CaGa2O4 (P21), (10-1) surface | an ML model of the study of adsorption in HSE06 (starting from r2SCAN's structures) | fluorine adsorption energy calculated with the HSE06 hybrid functional 0.88 eV
FrSO2F (Pnma) | ML-DFT-r2SCAN (remark: without LO-TO splitting) | highest optical phonon frequency at Γ 1209 cm⁻¹